# Learned estimates of DFT results for possibly hypothetical materials

With ML-HSE06, we obtain for Ba2MnTiO5 [Ima2] a predicted band gap of 2.68 eV. With ML-GW (G0W0@r2SCAN), we obtain for orthorhombic Cs2As3 [Fmmm] a predicted band gap of 1.61 eV.